Compound  Space group  System  Method  Remark  Result
(100) Tm2BaS4 surface  Pnma, #62  -  ML-r2SCAN+rVV10  -  γ_surf 0.82 J m⁻²
amorphous Si72Al22Y6 oxynitride with 20% N  -  -  an ML model of a learned potential  -  specific mass 2.70 g/cm3
NbAsO4F2  R-3m, #166  -  ML-r2SCAN+rVV10  -  K0 46.0 GPa
Pr3NPo3  Imm2  -  ML-r2SCAN+rVV10  -  K0 42.0 GPa
Ir8In8ScZr7Mg8  P4/mmm, #123  -  ML-DFT-r2SCAN  -  estimated energy gap 0.00 eV
GaSbS3  Pnma, #62  S vacancy migration, ion charge: -2, path: the easiest  ML-r2SCAN+rVV10 on a learned potential's paths  -  Em 0.82 eV
VTe2S  P21/m  (10-2) surface  ML-r2SCAN+D4  -  work function 4.72 eV
BiBaSbO6  P-31c, #163  K(Ba) center  ML-DD-RSH-CAM  further charges may be stable  E(0/−) - E_VBM 2.17 eV
Ru  P63/mmc, #194  dilute Ag impurity  ML-DFT-r2SCAN  -  impurity solution energy relative to its pure element 2.03 eV
ZnRbSiAs3  P3, #143  -  ML-r2SCANh  -  static k value 10.5
InAg2LiCl6  R3, #146  -  ML-DFT-HSE06  -  estimated energy gap 3.54 eV
La3Se4 on Si(110), with segregated S  -  -  ML-r2SCAN with HSE06 band edges  this method failed a lab check  n-type Schottky barrier 0.36 eV